Output of a DFT surrogate for known or invented materials (not first-principles results).

a-Ta2O5-HfO2-SiO2 (35.2 mol% HfO2 and 23.9 mol% SiO2, balance Ta2O5) was studied in ML-r²SCAN+rVV10 (remark: a learned potential made the glass), where its formation energy equals -3.16 eV atom⁻¹.

Within ML-r²SCAN, a-B47Ni46Si7 (remark: a learned potential made the glass) is found to have a formation energy of -0.09 eV atom⁻¹.

a-Si0.71Li0.25Al0.04OxNy (N/(N+O) = 0.62) was studied in ML-r²SCAN+rVV10 (remark: a learned potential made the glass), where its formation energy equals -1.73 eV atom⁻¹.

Within ML-r²SCAN+rVV10, amorphous Sr62B38 oxide (remark: a learned potential made the glass) is found to have a formation energy of -3.03 eV atom⁻¹.

Within ML-r²SCAN+rVV10, amorphous Sb61Ga19Se20 (remark: a learned potential made the glass) is found to have a formation energy of -0.08 eV atom⁻¹.

amorphous As70Ge4In4Se22 was studied in ML-r²SCAN+rVV10 (remark: a learned potential made the glass), where its formation energy equals 0.02 eV atom⁻¹.

a-Ge31S33Se19Te17 was studied in ML-r²SCAN+rVV10 (remark: a learned potential made the glass), where its formation energy equals -0.18 eV atom⁻¹.

a-TeO2-HfO2-ZnO-Al2O3 (18.5 mol% HfO2, 11.3 mol% ZnO and 2.6 mol% Al2O3, balance TeO2) was studied in ML-r²SCAN+rVV10 (remark: a learned potential made the glass), where its formation energy equals -1.71 eV atom⁻¹.

Within ML-r²SCAN+rVV10, amorphous As75La25 oxynitride with 19% N (remark: a learned potential made the glass) is found to have a formation energy of -1.94 eV atom⁻¹.

Within ML-r²SCAN, Bi8Ti48W44 metallic glass (remark: a learned potential made the glass) is found to have a formation energy of 0.22 eV atom⁻¹.

a-SiO2-Ga2O3-TiO2 (34.5 mol% TiO2 and 19 mol% Ga2O3, balance SiO2) was studied in ML-r²SCAN+rVV10 (remark: a learned potential made the glass), where its formation energy equals -2.75 eV atom⁻¹.

amorphous La2O3/Al2O3-doped ZrO2 (10.8 mol% La2O3 and 9.6 mol% Al2O3) was studied in ML-r²SCAN+rVV10 (remark: a learned potential made the glass), where its formation energy equals -3.64 eV atom⁻¹.

Within ML-r²SCAN+rVV10, a-As35Ge5Sb17Se43 (remark: a learned potential made the glass) is found to have a formation energy of -0.05 eV atom⁻¹.

amorphous P2O5/Al2O3-doped SiO2 (9.9 mol% P2O5 and 6.4 mol% Al2O3) was studied in ML-r²SCAN+rVV10 (remark: a learned potential made the glass), where its formation energy equals -2.86 eV atom⁻¹.

Within ML-r²SCAN+rVV10, a-Pb0.77Te0.13Nb0.1O1.28 (remark: a learned potential made the glass) is found to have a formation energy of -1.47 eV atom⁻¹.

a-Sn0.64Ge0.36O2 was studied in ML-r²SCAN+rVV10 (remark: a learned potential made the glass), where its formation energy equals -1.69 eV atom⁻¹.

a-Ga74N24Ti2 was studied in ML-r²SCAN (remark: a learned potential made the glass), where its formation energy equals -0.08 eV atom⁻¹.

a-As39Ge61 was studied in ML-r²SCAN+rVV10 (remark: a learned potential made the glass), where its formation energy equals 0.11 eV atom⁻¹.

amorphous S24Ta76 was studied in ML-r²SCAN+rVV10 (remark: a learned potential made the glass), where its formation energy equals -0.32 eV atom⁻¹.

Within ML-r²SCAN+rVV10, amorphous C89Si11 at 2.062 g/cm³ (remark: a learned potential made the glass) is found to have a formation energy of 0.57 eV atom⁻¹.

Within ML-r²SCAN+rVV10, amorphous Al2O3/Nb2O5-doped TeO2 (11.6 mol% Al2O3 and 4.7 mol% Nb2O5) (remark: a learned potential made the glass) is found to have a formation energy of -1.61 eV atom⁻¹.

a-Al0.82Ga0.11La0.07O1.5 was studied in ML-r²SCAN+rVV10 (remark: a learned potential made the glass), where its formation energy equals -3.15 eV atom⁻¹.

a-Al2O3-ZrO2-La2O3 (27.6 mol% ZrO2 and 12.9 mol% La2O3, balance Al2O3) was studied in ML-r²SCAN+rVV10 (remark: a learned potential made the glass), where its formation energy equals -3.40 eV atom⁻¹.

Within ML-r²SCAN+rVV10, a-Si0.36Zr0.32Ti0.32O2 (remark: a learned potential made the glass) is found to have a formation energy of -3.26 eV atom⁻¹.

a-Hf0.83La0.17OxNy (N/(N+O) = 0.7) was studied in ML-r²SCAN+rVV10 (remark: a learned potential made the glass), where its formation energy equals -2.32 eV atom⁻¹.

Within ML-r²SCAN+rVV10, amorphous B2O3/MgO-doped SiO2 (13 mol% B2O3 and 4.5 mol% MgO) (remark: a learned potential made the glass) is found to have a formation energy of -2.88 eV atom⁻¹.

a-SnO2-MgO-SiO2 (17 mol% MgO and 11 mol% SiO2, balance SnO2) was studied in ML-r²SCAN+rVV10 (remark: a learned potential made the glass), where its formation energy equals -2.03 eV atom⁻¹.

amorphous Ge61As19Te20 was studied in ML-r²SCAN+rVV10 (remark: a learned potential made the glass), where its formation energy equals 0.13 eV atom⁻¹.

a-Al2O3-GeO2-SiO2-B2O3 (32.9 mol% GeO2, 24.3 mol% SiO2 and 3.6 mol% B2O3, balance Al2O3) was studied in ML-r²SCAN+rVV10 (remark: a learned potential made the glass), where its formation energy equals -2.73 eV atom⁻¹.

Within ML-r²SCAN+rVV10, amorphous As42Ge58 (remark: a learned potential made the glass) is found to have a formation energy of 0.09 eV atom⁻¹.

a-SiO2-TiO2-TeO2-BaO (28 mol% TiO2, 23 mol% TeO2 and 5 mol% BaO, balance SiO2) was studied in ML-r²SCAN+rVV10 (remark: a learned potential made the glass), where its formation energy equals -2.65 eV atom⁻¹.

Within ML-r²SCAN+rVV10, a-Al2O3-SiO2-ZrO2 (40.3 mol% SiO2 and 10.4 mol% ZrO2, balance Al2O3) (remark: a learned potential made the glass) is found to have a formation energy of -3.16 eV atom⁻¹.